Rough figures, taken from calculations and perturbed at random

## alpha-Al2O3 (R-3c), La_Al substitution next to titanium at an aluminum site
approximate HSE06 results
fixed-charge binding energy (q = +1): 0.35 eV

## zinc-blende GaAs, nearest-neighbor pair of an In atom occupying a Ga site and C in place of one As atom
approximate HSE06 results
energy released by the reaction C_As(-1) + In_Ga(0) → C_As–In_Ga(-1): 0.06 eV

## monoclinic HfO2, single Li interstitial directly beside N substituting for O
approximate HSE06 results
binding energy of the pair in charge state +3: -0.9 eV